Predictions of a model fitted to DFT for real and hypothetical materials

[ML-r2SCAN meta-GGA] W4As [P4/nmm] (remark: without LO-TO splitting): ω_max(Γ) = 259 1/cm
[ML-r2SCAN+rVV10] TlV3O6(SeO3)2 [P6_3, #173] (remark: without LO-TO splitting): ω_max(Γ) = 1016 1/cm